Surrogate-model predictions

Compound, Method, Remark, Result
R-3m NaRhO2(0001) on Cmc21 Ge2ON2(110), surrogate r2SCAN+rVV10, -, work of interfacial separation 1.39 J/m2
film of CuAl2(110) [I4/mcm] on YB4(110) [P4/mbm], surrogate r2SCAN+rVV10, -, work of interfacial separation 2.83 J/m2
film of InTe(110) [Fm-3m] on In4Te3(010) [Pnnm], surrogate r2SCAN+rVV10, this method failed a lab check: work of separation, work of interfacial separation 0.43 J/m2
Pm-3m ZrRu(100) on I41/amd Mo2N(001), surrogate r2SCAN+rVV10, -, work of interfacial separation 3.91 J/m2
film of CoSi(110) [P213] on HoHg(110) [Pm-3m], surrogate r2SCAN+rVV10, -, work of interfacial separation 2.71 J/m2
Pnma TiSi(210) on Fm-3m LiCl(100), surrogate r2SCAN+rVV10, this method failed a lab check: work of separation, work of interfacial separation 0.49 J/m2
film of NbPd3(001) [I4/mmm] on CuAu3(100) [Pm-3m], surrogate r2SCAN+rVV10, -, work of interfacial separation 4.42 J/m2
film of Hf(10-11) [P63/mmc] on Ta3B2(100) [P4/mbm], surrogate r2SCAN+rVV10, -, work of interfacial separation 4.55 J/m2
Fm-3m SnF3(100) on P-3m1 MgCl2(0001), surrogate r2SCAN+rVV10, -, work of interfacial separation 0.15 J/m2
film of Mo2B(001) [I4/mcm] on PtIn2(111) [Fm-3m], surrogate r2SCAN+rVV10, -, work of interfacial separation 2.68 J/m2
TiAl(101)–CaCO3(10−14) (calcite type) interface, surrogate r2SCAN+rVV10, this method failed a lab check: a work of adhesion's change between two substrates, work of separation (WoS) 0.96 J/m2
film of Ge(100) [Fd-3m] on Rb2Se3(010) [Cmc21], surrogate r2SCAN+rVV10, -, work of interfacial separation 0.75 J/m2